Surrogate-model predictions

4H-SiC, N at an interstitial site directly beside a single Be atom replacing Si | ML-estimated HSE06 | fixed-charge binding energy for Be_Si(-1) + N_i(+1) → Be_Si–N_i(0): 2.85 eV
alpha-Al2O3, tin substituting for aluminum next to zinc at an aluminum site | ML-predicted HSE06 (remark: shallow levels aren't counted) | transition level above valence band (+1/0): 0.5 eV
wurtzite AlN (space group P63mc), Ga on Al's site next to La on Al's site | surrogate HSE06 (remark: shallow levels aren't counted) | thermodynamic charge transition level (+2/+1) from the valence band: 0.05 eV
HfO2, vacancy-mediated Fe_Hf (V_Hf partner) with charge -5, monoclinic | ML-estimated r2SCAN | energy barrier for diffusion (excluding formation): 2.62 eV
silicon, Au on Si's site next to Na on Si's site | ML-predicted HSE06 | binding energy in the neutral charge state: 2.19 eV
baddeleyite (ZrO2), Fe_Zr-O_Zr complex | estimated HSE06 (remark: shallow levels aren't counted) | +3/+2 level, VBM-referenced: 0.47 eV
bixbyite In2O3, first-neighbour pair formed by an interstitial O atom and the C-on-In substitution | ML-HSE06 | energy lowering upon pairing, C_In(+1) + O_i(0) → C_In–O_i(+1): 1.26 eV
germanium, nearest-neighbor pair of an extra, interstitial N atom and C in place of one Ge atom | ML-estimated HSE06 (remark: shallow levels aren't counted) | E(+1/0) − E_VBM: 0.23 eV
beta-Ga2O3 (space group C2/m), Br on O's site next to Re on Ga's site | surrogate HSE06 | binding energy (positive if they attract) (Br_O(+1) + Re_Ga(+3) → Br_O–Re_Ga(+4)): -1.4 eV
α-quartz SiO2, arsenic substituting for oxygen next to a Ga_O substitution | surrogate HSE06 (remark: shallow levels aren't counted) | transition level above valence band (+1/0): 3.23 eV
wurtzite GaN, Zr interstitial [+4] | ML-predicted r2SCAN | migration energy: 1.74 eV
β-Si3N4 (space group P63/m), first-neighbour pair formed by interstitial O and Li on the Si sublattice | estimated HSE06 | binding energy (Fermi level at the conduction band's bottom): -1.85 eV
c-BN, one Cu atom in an interstitial position adjacent to O substituting for N | ML-predicted HSE06 (remark: shallow levels aren't counted) | transition level above valence band (+2/+1): 3.01 eV
InGaZnO4 (space group P2/m), Al at a site normally held by Ga immediately neighbouring the Ti_Zn substitutional defect, an ordered alloy | ML-HSE06 | defect-pair binding energy for Al_Ga(0) + Ti_Zn(+2) → Al_Ga–Ti_Zn(+2): 0.02 eV